Predictions of a model fitted to DFT for materials that may not exist

When CuSO4 (space group P-1) is calculated with ML-DFT-r2SCAN, the constant-volume specific heat (Cv, 298 K) is 0.609 J g⁻¹ K⁻¹.
We ran ML-DFT-r2SCAN on CsAs16H2SNO44 (space group R3) and found that its constant-volume specific heat (Cv, 298 K) is 0.512 J g⁻¹ K⁻¹.
When Mg2ZnN2 (space group Cmce) is calculated with ML-DFT-r2SCAN, the constant-volume specific heat (Cv, 298 K) is 0.673 J g⁻¹ K⁻¹.
We ran ML-r²SCAN+U on CuCrTaO6 (space group P4_2nm) and found that its constant-volume specific heat (Cv, 298 K) is 0.429 J g⁻¹ K⁻¹.